crystal & space group & theory & highest magnetic moment on any atom [μ_B] \\
\hline
Sr3La2Cu12As10 & C2/c & ML-r2SCAN & 0.167 \\
Y6V2Cu3Ni3Ge4C6 & I4/mmm & ML-r2SCAN & 0.42 \\